Estimates for ideal, clean interfaces

Task: estimate the ML-estimated r2SCAN+rVV10 result for V(110) deposited on X2 oxyorthosilicate-structured Y2SiO5(001) (remark: this method failed a lab check: a work of adhesion's change between two substrates).
Answer: work of separation 1.54 J m⁻²